Machine-learning estimates, not calculations

ML-estimated HSE06 predicts that the Se–W complex (Se_O–W_Hf) in monoclinic hafnia in No. 14 (remark: shallow levels aren't counted) has a (-4/-3) CTL above the VBM of 5.64 eV.
ML-predicted HSE06 gives the Sc–Zr complex (Sc_In–Zr_In) in bixbyite indium(III) oxide (remark: shallow levels aren't counted) a (+1/+2) CTL below the CBM of 2.5 eV.
estimated HSE06 gives the C–Na complex (C_O–Na_Si) in disilicon dinitride oxide in No. 36 (remark: shallow levels aren't counted) a (-4/-3) CTL above the VBM of 4.83 eV.
estimated HSE06 predicts that the As–C complex (As_O–C_O) in wurtzite beryllia in No. 186 (remark: shallow levels aren't counted) has a (+1/+2) CTL below the CBM of 7.27 eV.